1. Ti4VSe8 (P63/mmc): ML-r2SCAN+rVV10 size of the spin polarisation at Fermi level 18.6 %